A fitted model's guesses for materials that may not exist:

With ML-r²SCAN, over all directions, we obtain for Ba4YBi2SbO12 (Pnma) a conduction-band effective mass of 0.7 m_0. With ML-r2SCAN, we obtain for LiBa4AgO4(CO3)2 (I-42m) (remark: without LO-TO splitting) a top zone-centre optical mode of 1443 cm-1. Calculations on Rb2Si2S5 (#63) (at 300 K) with ML-r2SCAN yield an isotopically pure lattice thermal conductivity of 0.5 W/m-K. Calculations on the (10-1) face of AgCu2O4 (#4) with ML-r2SCAN yield a work function Φ of 6.2 eV. Calculations on Ba3Al5Fe18 (#156) with ML-r2SCAN yield a shear modulus G of 34 GPa. Calculations on Pnnm CaCl2(010) on I4/mmm Ba2SnO4(001) with ML-r²SCAN+rVV10 with HSE06 band edges yield a VBO (film relative to the substrate) of -2.8 eV. Calculations on BiGaO3/SrHf0.75Ti0.25O3 on PbZr0.25Ti0.75O3(001) with an ML model of a dielectric-dependent hybrid with spin–orbit coupling (remark: this method failed a lab check) yield a VBO (first layer relative to the second layer) of 1.2 eV. With ML-r²SCAN+rVV10, we obtain for a F-43m LiAlGe (110)/F-43m CdS (110) junction (remark: this method failed a lab check) an ideal work of separation of 1.5 J/m2. Calculations on V8Ge3Te7 (Amm2) with ML-PBEsol yield a shear modulus G of 24 GPa. Calculations on C22H16O2 (P-421m) with ML-r²SCAN+rVV10 (remark: without LO-TO splitting) yield a top zone-centre optical mode of 3288 cm-1. Calculations on MgF2 (110) covered by Pd (111) with ML-r²SCAN+rVV10 (remark: this method failed a lab check) yield an ideal work of separation of 0.6 J/m2. Calculations on K3CS3Cl (R-3c) with ML-r2SCAN yield a bulk elastic modulus of 17 GPa. With ML-r²SCAN+D3, we obtain for a-Se63As28Ga9 (remark: a learned potential made the glass) a formation energy per atom (ΔEf) of -0.1 eV per atom. With ML-r²SCAN+rVV10 with HSE06 band edges, we obtain for a Fm-3m Al (110)/P63/mmc MnTe (0001) stack (remark: this method failed a lab check) an n-type SBH of 0.8 eV. With ML-r2SCAN, we obtain for Y4Co6Ni6GeC (#22) a predicted band gap of 0.0 eV. With ML-HSE06, we obtain for a-Al2O3-MgO-Ta2O5 (molar ratio 26.3:49.6:24.1) (remark: a learned potential made the glass) a predicted energy gap including band tails of 5.1 eV.